Approximate values from a learned model:

Crystal & Symmetry & Functional & n(589 nm) \\
\hline
monoclinic KBaNbTe$_{4}$ & No. 11 & ML-r²SCAN+rVV10 shifted to the HSE06 gap & 3.47 \\
orthorhombic Ba$_{2}$AlBiSe$_{5}$ & No. 36 & ML-r²SCAN shifted to the HSE06 gap & 2.95 \\
Rb3SrTl9Cu3F24 & P4/mmm & ML-r²SCAN shifted to the HSE06 gap & 1.70 \\
monoclinic ZrNbWN$_{5}$ & No. 14 & ML-r²SCAN shifted to the HSE06 gap & 3.34 \\
trigonal Li$_{2}$MgThTe$_{4}$ & No. 156 & ML-r²SCAN shifted to the HSE06 gap & 2.92 \\
monoclinic Rb$_{2}$Ce$_{3}$Tl$_{3}$Ag$_{5}$Sn$_{2}$Br$_{30}$ & No. 9 & ML-r²SCAN+rVV10 shifted to the HSE06 gap & 1.93 \\
BaSrNb4O12 & I-42m & ML-r²SCAN shifted to the HSE06 gap & 2.32 \\
triclinic La$_{3}$Ga$_{5}$GeP$_{2}$O$_{18}$ & No. 1 & ML-r²SCAN shifted to the HSE06 gap & 1.90 \\
orthorhombic Na$_{2}$Pd$_{3}$O$_{4}$ & No. 71 & ML-r²SCAN shifted to the HSE06 gap & 2.78 \\
monoclinic BaGa$_{2}$I$_{8}$ & No. 12 & ML-r²SCAN+U+rVV10 shifted to the HSE06 gap & 2.10 \\
monoclinic Li$_{2}$Fe(SO$_{4}$)$_{2}$ & No. 14 & ML-r²SCAN+U shifted to the HSE06 gap & 1.61 \\
monoclinic SbO(AsO$_{4}$) & No. 15 & ML-r²SCAN shifted to the HSE06 gap & 1.81 \\
Tl2Hg(HF2)F4 & Pnnm & ML-r²SCAN shifted to the HSE06 gap & 1.80 \\
As1 Br1 Ra2 & R$\bar{3}$m, no. 166 & ML-r²SCAN+rVV10 shifted to the HSE06 gap & 2.71 \\
orthorhombic P$_{3}$N$_{5}$ (triphosphorus pentanitride) & No. 63 & ML-r²SCAN shifted to the HSE06 gap & 2.01 \\
orthorhombic Li$_{2}$Cr$_{2}$O$_{7}$ (lithium dichromate) & No. 43 & ML-r²SCAN+rVV10 shifted to the HSE06 gap & 2.17 \\
triclinic C$_{6}$H$_{5}$K$_{2}$CsO$_{7}$ & No. 2 & ML-r²SCAN+rVV10 shifted to the HSE06 gap & 1.60 \\
BiGaZrO5 & C2/c & ML-r²SCAN shifted to the HSE06 gap & 2.25 \\
Cl$_{8}$Li$_{2}$RbYZn & F-43m & ML-r²SCAN+rVV10 shifted to the HSE06 gap & 1.70 \\
monoclinic Na$_{3}$BiCl$_{6}$ & No. 15 & ML-r²SCAN shifted to the HSE06 gap+SOC & 1.90 \\
cubic Cs$_{2}$Pb$_{2}$O$_{3}$ & No. 199 & ML-r²SCAN shifted to the HSE06 gap & 2.26 \\
EuF2 & Pnma & ML-r²SCAN shifted to the HSE06 gap & 1.70 \\
Ba1 O6 Ti2 Zn1 & Amm2, no. 38 & ML-r²SCAN shifted to the HSE06 gap & 2.11 \\
monoclinic Na$_{8}$Bi$_{4}$Pd$_{3}$PtO$_{18}$ & No. 12 & ML-r²SCAN shifted to the HSE06 gap & 2.54 \\
Mg3GeS4 & I-42m & ML-r²SCAN+rVV10 shifted to the HSE06 gap & 2.44 \\
trigonal Gd$_{2}$O$_{2}$Te (gadolinium oxytelluride) & No. 164 & ML-r²SCAN shifted to the HSE06 gap & 2.66 \\
monoclinic TlVS$_{4}$ & No. 15 & ML-r²SCAN+rVV10 shifted to the HSE06 gap & 3.51 \\
LiSr2B5O10 & Cc & ML-r²SCAN shifted to the HSE06 gap & 1.61 \\
rhombohedral RbSc(CO$_{3}$)(CO$_{4}$) & No. 166 & ML-r²SCAN shifted to the HSE06 gap & 1.64 \\
triclinic B$_{21}$H$_{44}$LiN$_{3}$Si$_{2}$ & No. 1 & ML-r²SCAN+rVV10 shifted to the HSE06 gap & 1.67 \\
orthorhombic Rh$_{2}$Ge$_{2}$O$_{7}$ & No. 21 & ML-r²SCAN shifted to the HSE06 gap & 2.34 \\
rhombohedral Ag$_{2}$SnTeO$_{6}$ & No. 146 & ML-r²SCAN shifted to the HSE06 gap & 2.13 \\